formula & space group & case & functional & remark & result \\
\hline
(21-1) ordered TiSe1.5S1.5 surface & Pm & - & ML-r2SCAN+rVV10 & - & surface energy 0.30 J/m² \\
Ir7B3 & P63mc & neutral boron-site vacancy, B-rich limit & ML-r2SCAN & - & formation energy 0.72 eV \\
NaSr(BF4)(SeO4) & Pmmn & (100) surface & ML-r2SCAN & - & ionization energy 7.44 eV \\
(110) BaPtSb surface & I41md & - & ML-r2SCAN+rVV10 & - & work function 3.50 eV \\
Sr3Mg9Rh2 & Immm & - & ML-r2SCAN & - & plasma frequency 3.67 eV \\
V2Ga3Ge2Os7C & P-3m1 & - & ML-r2SCAN & - & predicted band gap 0.00 eV \\
MgZnHfO4 & Imma & - & ML-r2SCAN & - & electron effective mass 0.42 electron masses \\
Ti5In2Ge3 & R-3m & - & ML-PBEsol & - & phonon-limited resistivity at 300 K 37.0 μΩ cm \\
CdAlAsSe & Pmm2 & - & ML-r2SCAN+rVV10 & without LO-TO splitting & highest zone-center phonon 378 cm⁻¹ \\
a-Sn-In-Ga-O (cation ratio Sn:In:Ga = 60:22:18) & - & - & ML-r2SCAN+rVV10 & a learned potential made the glass & Young's modulus 125 GPa \\
Tb2Rh3Sn5 & Cmc21 & - & ML-r2SCAN & - & formation energy -0.76 eV per atom \\
Gd7YNb8O32 & C2 & gadolinium antisite on the niobium site & ML-r2SCAN with HSE06 band edges & further charges may be stable & transition level above valence band (0/-1) 1.06 eV \\